Values estimated by a neural network for known or invented materials.

With ML-r²SCAN, we obtain for B2 Fe5 Ti3 (P3m1) an estimated band gap of 0.00 eV. With ML-r2SCAN+D3, we obtain for a-As15Sb17Se68 (at.%) (remark: a learned potential made the glass) a formation energy of -0.06 eV/atom.